Estimated by a model fitted to DFT

wurtzite gallium(III) nitride, Li–Sn defect pair (Li_Ga–Sn_Ga) by surrogate HSE06 (remark: shallow levels aren't counted) → ε(0/-) − E_v 0.79 eV
h-BN in P63/mmc, Ba on B's site next to a vacancy of B by ML-estimated HSE06 (remark: shallow levels aren't counted) → ε(-/2-) − E_v 4.1 eV
zinc-blende aluminum arsenide in F-43m, no. 216, Ni hopping between interstitial positions, q = +2 by ML-r2SCAN → migration barrier 0.63 eV
zinc-blende cadmium telluride, I–Na defect pair (I_Te–Na_i) by ML-predicted HSE06 (remark: shallow levels aren't counted) → ε(2+/0) − E_v 1.42 eV